Learned estimates of DFT results for possibly hypothetical materials.

Compound & Functional & Energy per unit interface area [J m⁻²] \\
\hline
RhO₂/Si(111) contact, with Sb segregation & ML-r²SCAN & -5.54 \\